# Learned estimates of DFT results for materials that may not exist (not simulated directly)

Q: What does ML-r2SCAN+rVV10 with HSE06 band edges give for a N-for-As substitution (NAs) in GaAs (gallium arsenide) (P6<sub>3</sub>mc) (under the most favorable growth conditions for the defect) (remark: further charges may be stable)?
A: The formation energy with Fermi level in mid gap is 1.60 eV.

Task: estimate the ML-r2SCANh result for Bi<sub>2</sub>BeSnO<sub>6</sub> (R3).
Answer: formation energy -1.71 eV/atom

Q: What does ML-r2SCAN+rVV10 give for Ta<sub>2</sub>PtPb<sub>9</sub>S<sub>9</sub> (P3m1)?
A: The shear modulus is 17.3 GPa.

Task: estimate the ML-r2SCAN result for a-Sc<sub>0.46</sub>Se<sub>0.54</sub> (remark: a learned potential made the glass).
Answer: static dielectric constant 18.4

Q: What does ML-r2SCAN+rVV10 give for a two-layer Nb<sub>3</sub>IrS<sub>8</sub> slab (remark: this method failed a lab check)?
A: The work of separation is 0.354 J/m².

Task: estimate the ML-r2SCAN+rVV10 result for the (123) surface of GaVO4 (I-4).
Answer: surface energy 0.78 J/m2

Task: estimate the ML-r2SCAN+rVV10 result for the CaGa<sub>2</sub>SnN<sub>4</sub> (110) surface (Pmn2<sub>1</sub>).
Answer: ionization potential 4.42 eV

Task: estimate the ML-r2SCAN result for the SrPdBN (001) surface (P4/nmm).
Answer: adsorption energy of O by r2SCAN 0.30 eV

Task: estimate the ML-r2SCAN result for Tm<sub>5</sub>ThRu<sub>6</sub> (P-3m1).
Answer: plasma frequency 5.60 eV

Task: estimate the ML-HSE06 result for a W-for-Nb substitution (WNb) in BaNbSbO<sub>6</sub> (P-31c) (remark: further charges may be stable).
Answer: transition level above valence band (0/-1) 4.01 eV

Q: What does ML-HSE06 give for the MnRu(SO<sub>4</sub>)<sub>2</sub> (001) surface (C2/m) (from the bulk band edges)?
A: The ionization potential is 5.80 eV.

Task: estimate the ML-RPBE result for the (131) surface of RhPt5 (Cmmm).
Answer: adsorption energy of OOH by RPBE 3.87 eV

Q: What does ML-r2SCAN give for BeCoAlO<sub>4</sub> (R-3)?
A: The mean lattice thermal conductivity with one isotope of each element at 300 K by the Boltzmann equation in r2SCAN is 56 W/(m K).

Q: What does ML-r2SCAN with HSE06's shift give for amorphous Ga34Se66 (remark: a learned potential made the glass; this method failed a lab check)?
A: The predicted Tauc gap is 1.64 eV.

Q: What does ML-r2SCAN+rVV10 give for amorphous silicon-carbon-nitrogen-hydrogen (17 at.% Si, 33 at.% C, 20 at.% N and 30 at.% H, mass density 2.484 g cm⁻³) (remark: a learned potential made the glass)?
A: The Young's modulus is 191 GPa.

Task: estimate the ML-r2SCAN+rVV10 with HSE06 band edges result for a BeSiN<sub>2</sub>(010)/SrTiO<sub>3</sub>(100) junction.
Answer: valence offset (film less substrate) 0.69 eV